Estimated by a model fitted to DFT

The Ca_Sn substitutional defect with the Ga_Sn substitutional defect as its nearest neighbour in rutile SnO2 was studied in estimated HSE06, where its binding energy with pair and constituents neutral equals 1.13 eV. A nearest-neighbor pair of interstitial phosphorus and a Fe_In substitution in zinc-blende InP was studied in ML-HSE06, where its binding energy of the 0 complex equals 1.31 eV. Within surrogate HSE06, Be on Hf's site next to interstitial H in monoclinic HfO2 (space group P21/c) is found to have a complex binding energy with E_F at mid-gap of 1.56 eV. F at a Ge site next to N substituting for Ge in diamond-cubic Ge (space group Fd-3m) was studied in ML-predicted HSE06, where its binding energy of the pair in charge state +1 equals 2.64 eV. Within surrogate r2SCAN, Lu_Si + V_Si complex [-2] in 3C-SiC is found to have a migration enthalpy of 4.19 eV. A single Zn atom replacing Ga and one La atom in place of a host Ga atom on neighbouring sites in wurtzite GaN (space group P63mc) was studied in ML-estimated HSE06 (remark: shallow levels aren't counted), where its ε(+1/0) above the valence band maximum equals 0.1 eV. A vanadium interstitial neighboring Sb incorporated on the Al sublattice in α-Al2O3 was studied in estimated HSE06 hybrid DFT, where its association energy (Sb_Al^-2 + vanadium_i^-1 ⇌ (Sb_Al-vanadium_i)^-3, > 0 is attractive) equals 1.51 eV. Vacancy-mediated Cl diffusion in Y3Al5O12 (space group Ia-3d) (garnet, on O's site, paired with a vacancy of O, charge +1) was studied in ML-r2SCAN, where its hopping barrier for long-range diffusion equals 3.59 eV. Nb_Au bound to a nearest-neighbour Au vacancy in Au (fcc) was studied in surrogate r2SCAN, where its migration barrier equals 0.92 eV. The Mg_Si-P_O complex in quartz (SiO2) (space group P3221) was studied in surrogate HSE06, where its defect-pair binding energy for Mg_Si(-2) + P_O(-1) → Mg_Si–P_O(-3) equals -1.34 eV. Within surrogate HSE06, a complex of silver at a gallium site and a vacant oxygen site in β-Ga2O3 (space group C2/m) (remark: shallow levels aren't counted) is found to have a +2/+1 charge-state transition energy above the VBM of 0.64 eV. Within estimated HSE06, a single Na interstitial and Ca occupying one Al site side by side in wurtzite AlN (remark: shallow levels aren't counted) is found to have a position of the +2/+1 level above the VBM of 0.06 eV.